Estimates, from a fitted model

For each compound: ML-estimated band gap [eV]; ML-estimated ε_0; ML-estimated highest phonon frequency [cm-1]; ML-estimated ΔH_f [eV/at.]
RbAuBr2.8Cl0.2 (I4/mmm, no. 139), 1.5 11.9 250 -0.95
CsGdMgSe3, 3.2 11.1 256 -1.82
Ga0.95Al0.05N, 3.4 9.8 713 -0.77
CsSn0.21Ge0.79Br3, 2.3 17.0 207 -1.30
Ta4AgMo3O12, 1.3 36.0 771 -2.36
OsSb1.8Sn0.2, 0.21 32.3 248 -0.10
Na3NdCr3O12, 2.3 8.0 950 -2.19
Pr(AlO2)3, 6.1 13.0 872 -3.59
K2Sr3(GeS4)2, 3.4 10.0 419 -1.56
Ba0.9Sr0.1Si2H6O8, 6.8 6.8 2865 -2.12
Cs2CaSiO4, 5.6 9.8 932 -2.82
Be0.29Zn0.71O, 4.1 8.1 759 -2.16
Sr5In4Se4S7, 2.5 11.4 347 -1.59
Ca2.25Sr0.75N2, 1.9 18.3 464 -0.88
EuYAgS3, 2.1 14.4 274 -1.87
Co0.1Cu2.9NaSn2O6 (C2/c, no. 15), 2.3 9.0 747 -1.40
Sn2Se3 (P-31c, no. 163), 0.73 24.2 207 -0.42
Cr0.99Mn1.01O3, 1.7 15.9 673 -2.21
CrHgSeO (P4/nmm, no. 129), 0.8 20.1 549 -1.02
Cs2BaGe3S8, 3.3 8.8 462 -1.11
Tb(AgSe)3, 1.1 16.0 194 -0.83
LiBi3PbS6, 0.79 134 312 -0.51
K3Ta5S14, 1.2 19.7 446 -1.20
Na0.96H0.04N3, 5.0 5.1 2385 0.08
Si0.96Sn0.04 (Fd-3m, no. 227), 1.0 11.9 524 -0.03
Rb2NbAgTe4, 1.4 8.8 247 -0.70
K4SrSi3Se9 (R3, no. 146), 2.8 8.5 477 -1.21
InO6SbSr1.9Ca0.1 (P2_1/c, no. 14), 4.0 15.8 768 -2.53
TiSi0.2Ge0.8Ru2, 0.22 48.6 298 -0.77
BiH12C5Se2I3, 1.8 5.7 2987 -0.02
VPr(WO4)2, 1.2 19.8 876 -2.63
BeHg2S3, 1.9 15.8 576 -0.51